Neural-network predictions for real and hypothetical materials (not simulated directly)

compound & symmetry & functional & result \\
\hline
Li14Cd2O9 & P-3 & ML-r2SCAN shifted to the HSE06 gap & birefringence at long wavelengths 0.0151 \\
RuRh2 & #12 & ML-DFT-PBEsol & volume 13.4 Å³ per atom \\
Nb6MnSn & #200 & ML-DFT-r2SCAN & size of the spin polarisation at Fermi level 0.5 % \\
AcAgOTe & #129 & ML-r2SCAN shifted to the HSE06 gap & refractive index at 589 nm (across c) 2.91 \\
Ba6MgAu & P4/mmm & ML-DFT-r2SCAN & interband ε2 (0.5 eV) 48 \\
CsCuH3 & #139 & ML-r2SCAN shifted to the HSE06 gap & direct absorption at 589 nm 0.0 per μm \\
La4RuZn & F-43m & ML-DFT-r2SCAN & mean sound speed 1.55 km/s \\
LiNi2P3O10 & #11 & ML-r2SCAN+U shifted to the HSE06 gap & refractive index at 589 nm 1.69 \\
Sr4RhSO8 & #139 & ML-r2SCAN+U & mean interband ε2 from 800 to 2500 nm 0.1 \\
Al2Ga10Cu15Ag2 & #12 & ML-DFT-r2SCAN & least unscreened plasma energy over polarisations 5.36 eV \\
MnZr8Ti7O32 & C2 & ML-PBE0 & magnetisation 0.055 T \\
BaPtSeO6 & #149 & ML-DFT-r2SCAN & largest thickness coupling k2 0.33 % \\
Li4Ni9O11 & #166 & ML-r2SCAN + spin-orbit coupling & valence spin splitting coefficient α 0.0000 eV Å \\
Zr2TiAlB8 & #191 & ML-DFT-r2SCAN & interband ε2 (1.25 eV) 23.8 \\
Al8InAg2 & #12 & ML-DFT-r2SCAN & net moment 0.000 μB per atom \\
TlCoYCl6 & #149 & ML-r2SCAN+U+rVV10 shifted to the HSE06 gap & efficiency of an ideal solar cell 0.5 μm thick by direct absorption 0.0 % \\